Predictions of a model fitted to DFT for known or invented materials

| formula | functional | remark | interfacial work of separation [J/m²] |
|---|---|---|---|
| trirutile MgSb2O6(001) with a cubic antiperovskite Na3OCl(100) overlayer, lattice match 3 | ML-r2SCAN+rVV10 | this method failed a lab check | 2.18 |
| tetragonal CuMnAs(110) with an orthorhombic ScGe2(010) overlayer | ML-r2SCAN+rVV10 | this method failed a lab check | 2.19 |
| Fm-3m Co2MnSi(111) on Pmn21 Ag3PS4(110) | ML-r2SCAN+rVV10 | this method failed a lab check | 2.42 |
| β-Co(111) with a cubic LaSn3(110) overlayer, lattice match 4 | ML-r2SCAN+rVV10 | this method failed a lab check | 2.40 |
| Fm-3m Cu(100) on Pm-3m YPt3(100) | ML-r2SCAN+rVV10 | this method failed a lab check | 3.78 |
| Ibam Na3AgO2(110) on Fm-3m TiN(100) | ML-r2SCAN+rVV10 | this method failed a lab check | 1.35 |
| rutile-type IrO2(110) with a cubic LuS(100) overlayer | ML-r2SCAN+rVV10 | this method failed a lab check | 4.38 |
| orthorhombic VB(010) with an orthorhombic Bi2MoO6(100) overlayer | ML-r2SCAN+rVV10 | this method failed a lab check | 3.48 |
| rhombohedral RbSmSe2(10-14) with a rhombohedral BaSiF6(11-20) overlayer | ML-r2SCAN+rVV10 | this method failed a lab check | 0.38 |
| cubic RbCl(110) with a double perovskite Ca3WO6(10-1) overlayer | ML-r2SCAN+rVV10 | this method failed a lab check | 0.68 |
| tetragonal Ba3TiS5(001) with a hexagonal YCu5(10-10) overlayer | ML-r2SCAN+rVV10 | this method failed a lab check | 1.30 |
| trigonal Pd3P2S8(0001) with a hexagonal ZrB2(11-20) overlayer | ML-r2SCAN+rVV10 | this method failed a lab check | 1.55 |
| hexagonal Ba4Ta2O9(0001) with an orthorhombic SnS(100) overlayer | ML-r2SCAN+rVV10 | this method failed a lab check | 0.43 |
| tetragonal Ni3P(110) with a tetragonal InGaP2(100) [zincblende (110)] overlayer | ML-r2SCAN+rVV10 | this method failed a lab check | 1.64 |
| monoclinic Sr2B2O5(001) with a hexagonal Dy(10-10) overlayer | ML-r2SCAN+rVV10 | this method failed a lab check | 1.16 |
| Fm-3m TiN(100) on P-3m1 CaI2(0001) | ML-r2SCAN+rVV10 | this method failed a lab check | 0.32 |
| cubic HfB12(100) with a MAX-phase V2GaC(0001) overlayer | ML-r2SCAN+rVV10 | this method failed a lab check | 5.41 |
| orthorhombic SrHfO3(010) with a body-centered cubic Li(100) overlayer | ML-r2SCAN+rVV10 | this method failed a lab check | 1.40 |
| cubic SrTiO3(100) with a tetragonal Zr3GeO8(001) overlayer | ML-r2SCAN+rVV10 | this method failed a lab check | 1.78 |
| hexagonal InGaO3(10-10) with a cubic CdS(110) overlayer | ML-r2SCAN+rVV10 | this method failed a lab check | 0.81 |
| cubic BaZrO3(110) with a trigonal PtSe2(0001) overlayer | ML-r2SCAN+rVV10 | this method failed a lab check | 0.37 |
| orthorhombic perovskite GdGaO3(100) with a cubic InAs(110) overlayer | ML-r2SCAN+rVV10 | this method failed a lab check | 0.78 |
| monoclinic Y2SiO5(11-1) with a hexagonal MoTe2(0001) overlayer, lattice match 2 | ML-r2SCAN+rVV10 | this method failed a lab check | 0.37 |
| cubic MnSe(100) with a hexagonal CaIn2P2(10-10) overlayer | ML-r2SCAN+rVV10 | this method failed a lab check | 0.52 |
| cubic Ti2C(111) with a hexagonal GaS(0001) overlayer | ML-r2SCAN+rVV10 | this method failed a lab check | 2.50 |
| Fm-3m PtSn2(110) on Amm2 BaTiO3(100) | ML-r2SCAN+rVV10 | this method failed a lab check | 0.66 |
| orthorhombic Sb2S3(100) with a cubic Ba3SnO(100) overlayer | ML-r2SCAN+rVV10 | this method failed a lab check | 1.60 |
| Fm-3m MgO(100) on P6/mmm MgB2(10-11) | ML-r2SCAN+rVV10 | this method failed a lab check | 1.02 |
| orthorhombic FeSe2(010) with a face-centered cubic Ag(100) overlayer | ML-r2SCAN+rVV10 | this method failed a lab check | 1.26 |
| cubic SrZrO3(110) with a tetragonal CoSn2(101) overlayer | ML-r2SCAN+rVV10 | this method failed a lab check | 0.82 |
| P4/nmm LiOH(001) on Pm-3m BaSnO3(100), fit 2 | ML-r2SCAN+rVV10 | this method failed a lab check | 0.87 |
| trigonal Se(10-10) with a monoclinic NbSe3(001) overlayer | ML-r2SCAN+rVV10 | this method failed a lab check | 0.27 |